A fitted model's guesses for real and hypothetical materials

According to ML-r²SCAN, crystalline HfFe on zirconia, interfacial oxygen 4.5 nm⁻² (remark: a learned potential made the glass; this method failed a lab check) has an effective work function of 3.6 eV.
According to ML-r²SCAN, Ga3MgPd2 [P4/mmm, tetragonal] has a bulk modulus of 100 GPa.
At the ML-HSE06 level, the (010) surface of MgRuSe4 [Pna2_1, orthorhombic] (from the bulk band edges) shows an ionization potential of 5.5 eV.
According to ML-r²SCAN, a single Zn ↔ Cu site swap in CZGeSe [I-42m, tetragonal] (charge: 0) has an energy to exchange two nearby atoms of 0.2 eV.
At the ML-r²SCAN+rVV10 with HSE06 band edges level, cubic ZrIr3(110)/orthorhombic barium carbonate (100) (remark: this method failed a lab check) shows an electron barrier of 2.7 eV.
At the ML-r²SCAN level, a neutral vacancy on the N sublattice in Sc5HfN6 [C2/m, monoclinic] (N-rich chemical potentials) shows a defect formation energy of 4.5 eV.
According to ML-HSE06, ordered Si2AgAu3Se1.5S4.5 [P2, monoclinic] has a predicted band gap of 2.5 eV.
According to ML-r²SCAN+rVV10 with HSE06 band edges, F-43m GaSb(110) on R-3m Ba3P2O8(0001) has a valence offset (film less substrate) of 1.0 eV.
At the ML-r²SCAN level, MnPt12In3 [P4/mmm, tetragonal] shows a shear modulus of 69 GPa.
According to ML-r²SCAN, the scandium arsenide/CdZnTe2(001) interface has an interface energy of 0.4 J/m².
According to ML-r²SCAN+rVV10, the (20-21) surface of MgSc3GeN5 [P3m1] has an ionization potential of 4.2 eV.
According to ML-HSE06, the (010) surface of Gd3MgHO5 [Cmc2_1, orthorhombic] (from the bulk band edges) has an ionization potential of 6.3 eV.